Estimates for ideal, clean interfaces

At the ML-predicted r2SCAN+rVV10 level, P63/mmc Ti3SiC2(0001) on C2/m ZnV2O6(10-1) (remark: this method failed a lab check: work of separation) shows a work of interfacial separation of 4.6 J/m^2.

According to ML-predicted r2SCAN+rVV10, the P4_2/m palladium sulfide (101)/Fm-3m rubidium chloride (110) interface has a work of interfacial separation of 0.7 J/m^2.

At the ML-predicted r2SCAN+rVV10 level, P63/mmc Ti3SiC2(0001) on I4/mmm NbGa3(112) shows a work of interfacial separation of 3.9 J/m^2.

According to ML-predicted r2SCAN+rVV10, the P-31m lead metaantimonate (10-12)/P6_3mc gallium nitride (11-20) interface has a work of interfacial separation of 1.6 J/m^2.

According to ML-predicted r2SCAN+rVV10, the Fm-3m lead (100)/Cmcm calcium sulfate (010) interface (remark: this method failed a lab check: work of separation) has a work of interfacial separation of 0.3 J/m^2.

At the ML-predicted r2SCAN+rVV10 level, the P6_3/mmc vanadium aluminum carbide (0001)/Fm-3m cesium hexachlorostannate (110) interface (remark: this method failed a lab check: work of separation) shows a work of interfacial separation of 1.5 J/m^2.

At the ML-predicted r2SCAN+rVV10 level, the Fm-3m scandium monoselenide (100)/P-3m1 MgO2H2 (0001) interface (remark: this method failed a lab check: work of separation) shows a work of interfacial separation of 0.3 J/m^2.

According to ML-predicted r2SCAN+rVV10, the Fm-3m aluminum (111)/I4/mcm copper dialuminide (101) interface has a work of interfacial separation of 2 J/m^2.